The numbers that follow are not calculations or measurements: all are machine-learned estimates of what the specified method would give. Some random noise has been added.

For the SiBV complex in Ge (remark: all defects neutral), the total cluster binding energy expected from ML-estimated DFT-HSE06 is about 0.6 eV.
In the ML-estimated DFT-HSE06 description of In on Ti's site next to interstitial Zr in anatase TiO2 (I41/amd), the complex binding energy for neutral defects (energy cost of separating the pair) is 3.5 eV.
Applied to Ru(0001)/baddeleyite-type HfO2(001) with Cl at a coverage of 0.15 ML between film and substrate (remark: this method failed a lab check: a work of adhesion's change between two substrates), ML-estimated r²SCAN+rVV10 gives the interfacial work of separation (both surfaces relaxed, impurity retained by the one that binds it more strongly) as 0.5 J m-2.
For a system consisting of the B–Al complex (B_i–Al_Si) in zinc-blende SiGe (modeled as an ordered alloy), the ML-estimated DFT-HSE06 binding energy (positive if they attract) (between neutral defects) is 1.6 eV.
For interstitial Mo next to interstitial Sc in diamond cubic Si (Fd-3m), we find the ML-estimated DFT-HSE06 binding energy (positive if they attract) (between neutral defects) to be 1.1 eV.
Note that the ML-estimated DFT-r2SCAN work of separation (relaxed separated slabs minus the joined interface, per unit area, with the impurity on its preferred side) for SrF2(111) covered first with O impurities at 7.0e14 cm⁻² and then with Na(110) (remark: not checked against measurements) is about 0.7 J m-2.
For the Ti<sub>i</sub>-V<sub>In</sub> complex in CuAu-type InGaAs<sub>2</sub> (an ordered alloy), the binding energy (energy released on pairing) for neutral pair from neutral constituents expected from ML-estimated DFT-HSE06 is about 3.5 eV.
Based on ML-estimated DFT-r2SCAN, the work of adhesion (energy per area to part the interface into relaxed surfaces, leaving the impurity where the energy is lower) for Al(001) deposited over O at 8.9 atoms per nm² on Mg-terminated KMgF3(001) (remark: not checked against measurements) is estimated at 0.47 J m-2.
The short answer is that the ML-estimated DFT-HSE06 interstitial binding energy (relative to the existing neutral cluster and a distant neutral interstitial, positive if bound) for diamond-cubic Ge (Fd-3m) containing Fe at an interstitial site attached to the vacancy-dopant cluster C3V is 3.49 eV.
Modelling substitutional rhenium on the germanium site complexed with substitutional vanadium on the germanium site in zinc-blende SiGe (ordered arrangement of the alloy atoms) with ML-estimated DFT-HSE06, one finds that the E_b for neutral pair from neutral constituents (isolated defects minus complex) is about 1.37 eV.
